Machine-learning estimates, not calculations

polar orthorhombic HfO2, Lu in place of one Hf atom next to substitutional W on the Hf sublattice
functional: ML-predicted HSE06
remark: shallow levels aren't counted
thermodynamic +1/0 level above the valence band: 3.17 eV